Task: estimate the ML-r²SCAN result for a (0001)-oriented Zr2IrAl3 surface [R-3m].
Answer: surface energy 2.0 J/m^2

Task: estimate the ML-r2SCAN with HSE06 band edges result for Ba_i in barium metatantalate [P4_2/mnm] (at the chemical potential limit most favorable to the defect) (remark: further charges may be stable).
Answer: energy of defect formation with the Fermi level at the gap centre 1.1 eV

Task: estimate the ML-r2SCAN+rVV10 result for K4Ga2SnP [Amm2].
Answer: average electron effective mass 0.6 m_0

Task: estimate the ML-r2SCAN+rVV10 with HSE06 band edges result for a trigonal CaMg2As2(0001)/tetragonal MgAs4(100) junction.
Answer: barrier height for holes going from CaMg2As2 to MgAs4 0.1 eV

Task: estimate the ML-r²SCAN result for the (010) surface of NdFe10Si3Pt3 [Immm].
Answer: surface energy 2.0 J/m^2

Task: estimate the ML-r²SCAN result for Hf2Cd3In2Sn [Pmmm].
Answer: E_form -0.1 eV/atom

Q: What does ML-r²SCAN give for amorphous Hf68Al32 oxynitride with 47% N (remark: a learned potential made the glass)?
A: The total dielectric constant (electronic + ionic) is 20.

Task: estimate the ML-HSE06 + spin-orbit coupling result for Si0.125Ge0.875/In0.9375Al0.0625P on Ge(110) (remark: this method failed a lab check).
Answer: barrier height for holes going from Si0.125Ge0.875 to In0.9375Al0.0625P 0.8 eV

Q: What does ML-r2SCAN+U and HSE06 give for SrFeTeO5 [C2/c]?
A: The high-frequency dielectric constant is 3.6.

Q: What does ML-r²SCAN give for the (11-20) surface of Ca4Be3Fe8BiPd2 [R3m]?
A: The E_vac − EF is 3.3 eV.

Task: estimate the ML-r²SCAN result for aluminum containing dissolved nitrogen at 900 kelvin.
Answer: ΔG_seg (bulk → GB) -0.3 eV

Q: What does an ML model of the study of a defect (r2SCAN, against HSE06's band edges) give for H_i in ordered Ba0.5Sr0.5Cu2Te2 [P2_1/m] (remark: further charges may be stable)?
A: The defect formation energy E_f (EF at midgap, most favorable chemical potentials) is 1.3 eV.

Q: What does ML-r2SCAN+rVV10 give for La2Al2Se [R-3m]?
A: The modulus of rigidity is 45 GPa.

Q: What does ML-r2SCAN+rVV10, quasi-harmonic to first order give for Sc5Zn2Ru8Sn2Si3 [C2/m]?
A: The direction-averaged linear expansion coefficient αL(300 K) computed with the r2SCAN functional is 8 ppm/°C.

Task: estimate the ML-HSE06 result for Ta_Hf in KHfS2F [P2_1/m] (remark: further charges may be stable).
Answer: trap level Et − Ev (+/0) 2.0 eV

Q: What does ML-r2SCAN+rVV10 give for VN(100)/monolayer MoTe2?
A: The unrelaxed work of adhesion is 0.6 J/m^2.

Task: estimate the ML-HSE06 result for SrCaSn [P21/m].
Answer: high-frequency dielectric constant 13

Task: estimate the ML-r²SCAN result for Mg3GeF2 [Cmcm].
Answer: average electron effective mass 0.3 m_0

Q: What does ML-r²SCAN give for GdAl(BO3)2 [C2]?
A: The mh* is 2.9 m_0.

Task: estimate the ML-r²SCAN result for Au4InBi [F-43m].
Answer: bulk modulus B 102 GPa

Q: What does ML-r2SCAN+rVV10 with HSE06 band edges give for a cubic Cu3Au(111)/rhombohedral Ba3As2O8(01-12) Schottky contact (remark: this method failed a lab check)?
A: The Schottky barrier to the conduction band is 2.4 eV.

Task: estimate the ML model of a dielectric-dependent hybrid + spin-orbit coupling result for the KxAg1−xTaO3 (x = 0.5)/SrHfxTi1−xO3 (x = 0.5) interface on La0.5Bi0.5LuO3(001) (remark: this method failed a lab check).
Answer: barrier height for holes going from K0.5Ag0.5TaO3 to SrHf0.5Ti0.5O3 0.3 eV

Task: estimate the ML-r2SCAN+rVV10 result for Pm-3m PdCu3(100) on Ia-3 Pr2O3(110) (remark: this method failed a lab check).
Answer: W_sep 1.3 J/m^2

Q: What does ML-HSE06 give for Ge8Si24Sb68 glass (at.%) (remark: a learned potential made the glass)?
A: The estimated Eg excluding tail states is 1.4 eV.

Q: What does ML-r2SCAN on a learned potential's paths give for W_i diffusion in WFeBi2 [C2/m] (path: the easiest)?
A: The migration energy ΔEm is 0.8 eV.

Q: What does ML-r2SCAN+rVV10 give for Cs2YGdO4 [P2_1]?
A: The average electron effective mass is 0.6 m_0.

Q: What does ML-r2SCAN+rVV10 give for RbSc2InSe4 [P321]?
A: The modulus of rigidity is 23 GPa.

Q: What does ML-r2SCAN+rVV10 give for Pb4Cd11WRa16 [I4/mmm]?
A: The bulk modulus B is 22 GPa.

Task: estimate the ML-r²SCAN result for Y6NiSe3S2 [C2/m].
Answer: bulk modulus B 79 GPa

Q: What does ML-HSE06 + spin-orbit coupling give for In0.375Ga0.625As/In0.375Ga0.625P on In0.25Ga0.75As(001) (remark: this method failed a lab check)?
A: The barrier height for electrons going from In0.375Ga0.625As to In0.375Ga0.625P is 0.5 eV.

Task: estimate the ML-r²SCAN result for Zr6AgAu [Pm-3].
Answer: ħω_p 3.4 eV

Task: estimate the ML-r²SCAN result for amorphous SiO2/HfO2 with a mixed-oxide dipole layer (50% La, 50% Lu) (remark: a learned potential made the glass; this method failed a lab check; the HfO2 is largely crystalline).
Answer: Vth shift -0.45 V